Calculated results with some random noise added

{"compound": "monoclinic HfO2", "system": "complex of Ba in place of one Hf atom and a H_i interstitial", "method": "approximate HSE06", "remark": "the host may rearrange around Ba_Hf(0)", "neutral-state association energy [eV]": 4.32}
{"compound": "Hf0.5Zr0.5O2 in hafnia's polar orthorhombic form, with Hf and Zr in alternate (001) planes", "system": "complex of F on the O site and an extra, interstitial O atom", "method": "approximate HSE06", "remark": "F_O–O_i(-1) has rearranged away from the named sites", "fixed-charge binding energy for F_O(+1) + O_i(-2) → F_O–O_i(-1) [eV]": 1.04}